Machine-learning estimates, not calculations

{"compound": "bixbyite In2O3", "system": "Cl–Cr complex (Cl_{i}–Cr_{i})", "method": "surrogate HSE", "pairing energy (Cl_{i}^+ + Cr_{i}^0 → (Cl_{i}–Cr_{i})^+, positive = bound) [eV]": 0.51}